Machine-learning estimates, not calculations

bixbyite indium sesquioxide, C_{i} diffusion, q=0
functional: ML-estimated DFT-r2SCAN
migration barrier: 2.15 eV

β-Si3N4 (space group P63/m), interstitial H next to interstitial vanadium (V, which isn't a vacancy)
functional: ML-predicted DFT-HSE06
remark: shallow levels aren't counted
transition level above valence band (0/-1): 4.67 eV